Formula & Space group & Method & IP [eV] \\
\hline
Ge$_{2}$B$_{2}$O$_{7}$(211) surface & P$\bar{1}$ & ML-r2SCAN & 7.90 \\